{"compound": "P-3m1 HfS2(0001) on C2/m As2Te3(100)", "method": "ML-r2SCAN+rVV10 with HSE06 band edges", "Ev(film) - Ev(substrate) [eV]": -1.5}